| compound | method | remark | separation energy per unit area [J m-2] |
|---|---|---|---|
| bilayer WSe2 | ML-r²SCAN+rVV10 | this method failed a lab check | 0.35 |